At the ML-r2SCAN+rVV10 level, AlK3Mn4S10Sb2 (space group P4/nmm, no. 129) (remark: without LO-TO splitting) shows a highest-frequency Γ mode without LO–TO splitting of 445 1/cm. According to ML-r2SCAN, Be4Mn3TiO12 (space group Pm) (remark: without LO-TO splitting) has a highest-frequency Γ mode without LO–TO splitting of 914 1/cm. According to ML-r2SCAN, Cr2Ge3Y12 (space group P-4, no. 81) (remark: without LO-TO splitting) has a highest-frequency Γ mode without LO–TO splitting of 213 1/cm. At the ML-r2SCAN+U level, Co4Pt8Zn (space group R-3, no. 148) (remark: without LO-TO splitting) shows a highest-frequency Γ mode without LO–TO splitting of 240 1/cm. At the ML-r2SCAN level, GeS2Si2Te4 (space group I-42d, no. 122) (remark: without LO-TO splitting) shows a highest-frequency Γ mode without LO–TO splitting of 501 1/cm. At the ML-r2SCAN+rVV10 level, BaSe8Sn4Sr3 (space group C2/m, no. 12) (remark: without LO-TO splitting) shows a highest-frequency Γ mode without LO–TO splitting of 171 1/cm. At the ML-r2SCAN+U level, Al4Mn13O28Sb2Si2 (space group C2/m, no. 12) (remark: without LO-TO splitting) shows a highest-frequency Γ mode without LO–TO splitting of 929 1/cm. At the ML-r2SCAN+U level, GaNbNiO12Tc2 (space group P1, no. 1) (remark: without LO-TO splitting) shows a highest-frequency Γ mode without LO–TO splitting of 994 1/cm.